- Hf3 O12 Pb4 Ti1 in #107: ML-DD-r²SCANH with spin-orbit coupling estimated bandgap energy 3.65 eV
- Cc Cu2SnS3(010) on Pnma YF3(010): ML-r²SCAN+rVV10 (remark: this method failed a lab check) interfacial work of separation 0.39 J m-2
- Si0.7Mg0.3O1.035N0.443 glass: ML-r2SCAN (remark: a learned potential made the glass) static relative permittivity 7.27
- Ca3 O11 Ru2 Si1 in #3: ML-r2SCAN formation energy -2.21 eV per atom
- La2 Mg3 Nb4 Sn1 in #115: ML-r2SCAN ωp 2.74 eV
- PdVS2 in R-3m, neutral S vacancy, S-rich: ML-r2SCAN formation energy E_f 2.81 eV
- 63.9SrO·33SiO2·3.1Y2O3 glass: ML-r²SCAN with HSE06's shift (remark: a learned potential made the glass; this method failed a lab check) estimated Tauc optical gap 5.25 eV
- Mo3 O14 V2 in #11: ML-DD-r²SCANH with spin-orbit coupling estimated bandgap energy 2.94 eV